Surrogate-model predictions

At the estimated r2SCAN+rVV10 level, ScAs(100) [Fm-3m] grown on MgIn2S4(100) [Fd-3m] (remark: this method failed a lab check: work of separation) shows a work of separation of 0.6 J/m².
According to estimated r2SCAN+rVV10, Ca3GeO(121) [Imma] grown on TlCl(110) [Pm-3m] has a work of separation of 1.02 J/m².
According to estimated r2SCAN+rVV10, MoC(10-10) [P-6m2] grown on ScGe2(010) [Cmcm] has a work of separation of 3.19 J/m².
At the estimated r2SCAN+rVV10 level, Cu2S(101) [P43212] grown on Sb2Se3(100) [Pnma] shows a work of separation of 0.52 J/m².
At the estimated r2SCAN+rVV10 level, AgLaOS(001) [P4/nmm] grown on In4Se3(010) [Pnnm] shows a work of separation of 0.66 J/m².
At the estimated r2SCAN+rVV10 level, Fm-3m SrF2(110) on Pn-3m Cu2O(110) shows a work of separation of 1.01 J/m².
According to estimated r2SCAN+rVV10, Ta2C(01-11) [P-3m1] grown on SrMg(110) [Pm-3m] has a work of separation of 1.91 J/m².
According to estimated r2SCAN+rVV10, Im-3m K(100) on Im-3m Li(100) has a work of separation of 0.36 J/m².
According to estimated r2SCAN+rVV10, Cu3TaTe4(100) [P-43m] grown on ZnTe(100) [F-43m] has a work of separation of 0.72 J/m².
At the estimated r2SCAN+rVV10 level, SrGa4(103) [I4/mmm] grown on LaMg(100) [Pm-3m] shows a work of separation of 1.93 J/m².
According to estimated r2SCAN+rVV10, PtIn2(110) [Fm-3m] grown on SrSn(111) [Cmcm] has a work of separation of 1.38 J/m².
According to estimated r2SCAN+rVV10, the Pd(001)–scheelite-type CaWO4(112) interface (remark: this method failed a lab check: a work of adhesion's change between two substrates) has a work of separation of 0.87 J/m².
At the estimated r2SCAN+rVV10 level, Zr5Al3C(0001) [P63/mcm] grown on CaMg2Bi2(0001) [P-3m1] (remark: this method failed a lab check: work of separation) shows a work of separation of 2.46 J/m².
At the estimated r2SCAN+rVV10 level, TiGa3(101) [I4/mmm] grown on NiSi3P4(100) [I-42m] (remark: this method failed a lab check: work of separation) shows a work of separation of 2.45 J/m².
At the estimated r2SCAN+rVV10 level, WN(0001) [P-6m2] grown on IrSi(101) [Pnma] shows a work of separation of 5.09 J/m².
At the estimated r2SCAN+rVV10 level, TaB2(10-11) [P6/mmm] grown on Ta3B2(111) [P4/mbm] shows a work of separation of 4.49 J/m².